{"formula": "orthorhombic Be4Ga4Si3SnP12", "sg": "P222_1, orthorhombic", "xc": "ML-r²SCAN+rVV10", "bulk modulus B [GPa]": 93}
{"formula": "hexagonal Ge2PdAl3", "sg": "P6_3/mmc, hexagonal", "xc": "ML-r2SCAN", "bulk modulus B [GPa]": 100}
{"formula": "monoclinic Zr2Sc3Nb9C3O", "sg": "C2, monoclinic", "xc": "ML-PBEsol", "bulk modulus B [GPa]": 159}
{"formula": "tetragonal intermetallic ThHg2Sn", "sg": "P4/mmm, tetragonal", "xc": "ML-r2SCAN", "bulk modulus B [GPa]": 77}